Surrogate-model predictions.

Calculations on Pb2Bi2S5 (2L) with ML-r²SCAN+rVV10 (remark: this method failed a lab check) yield a work of separation of 0.286 J/m². Calculations on bilayer LuOBr with ML-r²SCAN+rVV10 (remark: this method failed a lab check) yield a work of separation of 0.272 J/m². Calculations on bilayer AgC2Li3O3 with ML-r²SCAN+rVV10 (remark: this method failed a lab check) yield a work of separation of 0.320 J/m². Calculations on TaPt2S2 (2L) with ML-r²SCAN+rVV10 (remark: this method failed a lab check) yield a work of separation of 0.413 J/m². Calculations on MoOsSe4 (2L) with ML-r²SCAN+rVV10 (remark: this method failed a lab check) yield a work of separation of 0.355 J/m². With ML-r²SCAN+rVV10, we obtain for bilayer TcTe2 (remark: this method failed a lab check) a work of separation of 0.329 J/m². With ML-r²SCAN+rVV10, we obtain for SbS2 (2L) (remark: this method failed a lab check) a work of separation of 0.318 J/m². With ML-r²SCAN+rVV10, we obtain for bilayer Nb3SiTe6 (remark: this method failed a lab check) a work of separation of 0.360 J/m².